Estimated by a model fitted to DFT

With ML-estimated r2SCAN, we obtain for the +2 state of Mg_C with a neighbouring V_C in 4H-SiC a kinetic barrier to long-range diffusion of 4.86 eV.